triclinic ordered Na$_2$CdSiTe$_{0.5}$Se$_{0.5}$S$_3$ (space group P$\bar{1}$, no. 2), missing S atom | ML-DD-RSH-CAM (remark: further charges may be stable) | transition level above valence band (0/-1): 3.43 eV
rhombohedral LiSbSe$_3$ (space group R$\bar{3}$, no. 148), Sn substitutional on Sb | ML-r2SCAN+rVV10 with HSE06 band edges (remark: further charges may be stable) | transition level above valence band (0/-1): 0.45 eV
orthorhombic Na$_4$Y$_3$InO$_8$ (space group Pmmm, no. 47), Y-on-In antisite defect | ML-DD-RSH-CAM (remark: further charges may be stable) | transition level above valence band (0/-1): 5.78 eV
trigonal KAgGeF$_6$ (space group P312, no. 149), Ni substitutional on Ge | ML-r2SCAN with HSE06 band edges (remark: further charges may be stable) | transition level above valence band (0/-1): 2.44 eV
wurtzite-stannite Cu$_2$CdSiSe$_4$, P substitutional on Si | ML-HSE (remark: further charges may be stable) | transition level above valence band (0/-1): 1.37 eV
C12H15N3S2 (space group P21/m), B on C's site | ML-r2SCAN with HSE06 band edges (remark: further charges may be stable) | transition level above valence band (0/-1): 1.91 eV
tetragonal AgCuZnSiTe$_4$ (space group I$\bar{4}$, no. 82), In substitutional on Si | ML-DD-RSH-CAM (remark: further charges may be stable) | transition level above valence band (0/-1): 0.04 eV
trigonal BiGaTeO$_6$ (space group P312, no. 149), Pb substitutional on Bi | ML-HSE (remark: further charges may be stable) | transition level above valence band (0/-1): 0.84 eV
hexagonal Cs$_2$NaBi (space group P6$_3$/mmc, no. 194), Mg substitutional on Cs | ML-r2SCAN+rVV10 with HSE06 band edges (remark: further charges may be stable) | transition level above valence band (0/-1): 0.68 eV
rhombohedral ZnGa$_4$As$_4$S (space group R3m, no. 160), Cl substitutional on S | ML-HSE (remark: further charges may be stable) | transition level above valence band (0/-1): 1.45 eV
tetragonal cadmium germanium diarsenide (space group I$\bar{4}$2d, no. 122), Zn substitutional on Ge | ML-HSE (remark: further charges may be stable) | transition level above valence band (0/-1): 0.06 eV
rhombohedral GeSb$_2$O$_4$ (space group R3m, no. 160), missing Ge atom | ML-r2SCAN+rVV10 with HSE06 band edges (remark: further charges may be stable) | transition level above valence band (0/-1): 0.46 eV
orthorhombic SiAsS (space group Pnna, no. 52), missing As atom | ML-HSE (remark: further charges may be stable) | transition level above valence band (0/-1): 1.39 eV
Li4UO5 (space group I4/m), N on O's site | ML-r2SCAN with HSE06 band edges (remark: further charges may be stable) | transition level above valence band (0/-1): 1.69 eV
melilite-type Sr$_2$MgGe$_2$O$_7$, Cr substitutional on Ge | ML-HSE (remark: further charges may be stable) | transition level above valence band (0/-1): 4.46 eV
orthorhombic SbO(AsO$_4$) (space group P2$_1$2$_1$2$_1$, no. 19), N substitutional on O | ML-r2SCAN with HSE06 band edges (remark: further charges may be stable) | transition level above valence band (0/-1): 2.72 eV
triclinic Tm$_2$Te$_5$O$_{13}$ (space group P$\bar{1}$, no. 2), O interstitial | ML-HSE (remark: further charges may be stable; 4f levels left out) | transition level above valence band (0/-1): 1.55 eV
orthorhombic AgBi$_2$RhO$_5$ (space group Cmc2$_1$, no. 36), Rh-on-Bi antisite defect | ML-HSE (remark: further charges may be stable) | transition level above valence band (0/-1): 1.05 eV
hexagonal Lu$_2$Si$_3$O$_9$ (space group P6$_3$/m, no. 176), Pb substitutional on Lu | ML-DD-RSH-CAM (remark: further charges may be stable) | transition level above valence band (0/-1): 3.32 eV
GaN (space group P63mc), Si on N's site | ML-r2SCAN with HSE06 band edges (remark: further charges may be stable) | transition level above valence band (0/-1): 1.84 eV
cubic ordered Ga$_{0.75}$Al$_{0.25}$As (space group P$\bar{4}$3m, no. 215), Se substitutional on As | ML-HSE (remark: further charges may be stable) | transition level above valence band (0/-1): 1.85 eV
GaSb (space group P63mc), Mg on Ga's site | ML-HSE (remark: further charges may be stable) | transition level above valence band (0/-1): 0.02 eV
tetragonal K$_2$MgH$_4$ (space group I4/mmm, no. 139), Ga substitutional on Mg | ML-HSE (remark: further charges may be stable) | transition level above valence band (0/-1): 3.63 eV
cubic Au$_3$NbTe$_4$ (space group P$\bar{4}$3m, no. 215), Mn substitutional on Nb | ML-HSE (remark: further charges may be stable) | transition level above valence band (0/-1): 0.22 eV
orthorhombic yttrium metaborate (space group Ibam, no. 72), Mg substitutional on Y | ML-r2SCAN with HSE06 band edges (remark: further charges may be stable) | transition level above valence band (0/-1): 1.40 eV
triclinic antimony oxysulfide (space group P$\bar{1}$, no. 2), P substitutional on O | ML-r2SCAN+rVV10 with HSE06 band edges (remark: further charges may be stable) | transition level above valence band (0/-1): 0.92 eV
monoclinic BaZn$_2$(AsO$_4$)$_2$ (space group P2$_1$/c, no. 14), Ge substitutional on As | ML-HSE (remark: further charges may be stable) | transition level above valence band (0/-1): 1.41 eV
cubic Mg$_2$Cd$_5$Te$_3$Ir$_6$Se$_{13}$ (space group Fd$\bar{3}$m, no. 227), missing Se atom | ML-HSE (remark: further charges may be stable) | transition level above valence band (0/-1): 1.24 eV
tetragonal Ba$_3$Zr$_2$S$_7$ (space group I4/mmm, no. 139), Al substitutional on Zr | ML-DD-RSH-CAM (remark: further charges may be stable) | transition level above valence band (0/-1): 0.58 eV
Cu2ZnSiS4 (space group I-42m), P on Si's site | ML-r2SCAN with HSE06 band edges (remark: further charges may be stable) | transition level above valence band (0/-1): 1.73 eV
LuInSe2 (space group R3m), Lu vacancy | ML-r2SCAN+rVV10 with HSE06 band edges (remark: further charges may be stable) | transition level above valence band (0/-1): 0.00 eV
orthorhombic AlC$_3$N$_5$ (space group P2$_1$2$_1$2$_1$, no. 19), N interstitial | ML-HSE (remark: further charges may be stable) | transition level above valence band (0/-1): 2.05 eV